Wherever a method is named below, the value is a machine-learned estimate of what it would give, not a calculation or measurement. Some random noise has been added.

The table lists the ML-r2SCAN work of separation (relaxed separated slabs minus the joined interface, per unit area, with the impurity on its preferred side) for a layer of In(101) on a substrate of C-ended W2C(110) (ζ-Fe2N structure) with a sheet density of 1.1e15 O atoms per cm² sandwiched between them (remark: not checked against measurements) as 0.8 J/m².
With the ML-HSE06 functional, the defect-pair binding energy for As at a site normally held by Si next to one Pt atom in an interstitial position in β-Si3N4 (remark: all defects neutral) works out to about 1.7 eV.
Estimated segregation energy (dopant energy at the best interface site minus that inside the semiconductor) for N at an interstitial site at the Cr3Si/Si(110) interface (remark: an idealized interface) (ML-r2SCAN): about -1.5 eV.
ML-HSE06 predicts the neutral-state binding energy for the first-neighbour pair formed by Br on the S sublattice and a single Co atom replacing W in monolayer WS2 to be 2.9 eV.
For the first-neighbour pair formed by the Hf interstitial and W at an interstitial site in monoclinic HfO2, the pair stabilization energy (energy saved by combining two neutral defects into a neutral complex) at the ML-HSE06 level of theory is -0.75 eV.
The short answer is that the ML-HSE06 binding energy (cost of moving the two defects far apart, all species neutral) for substitutional N on the O site and one vanadium atom in an interstitial position in adjacent positions in the Cu2O lattice is about 1.32 eV.
The ML-r2SCAN prediction for the segregation energy (energy change on moving the dopant from inside the semiconductor to its most stable interface site) of substitutional Se at the junction of ScRu and Si(111) (remark: an idealized interface) is -1.9 eV.
Note on N at a site normally held by Si at the interface of SrSi on Si(110) (remark: an idealized interface): segregation energy (energy change on moving the dopant from inside the semiconductor to its most stable interface site) with ML-r2SCAN is -2.4 eV.
Applied to silicon containing an extra Fe atom between lattice sites attached to a complex of one vacancy and two S on adjoining lattice sites, ML-HSE06 gives the interstitial binding energy (relative to the existing neutral cluster and a distant neutral interstitial, positive if bound) as about 2.3 eV.
For the neutral complex binding energy for a single Cu interstitial immediately neighbouring the Co_Si substitutional defect in SiGe, the ML-HSE06 value is 1.79 eV.
In the ML-HSE06 description of vanadium at an interstitial site paired with Sb occupying one O site at nearest-neighbour distance in β-Ga2O3, the complex binding energy (sum of the two neutral formation energies minus that of the neutral pair) is 2.4 eV.
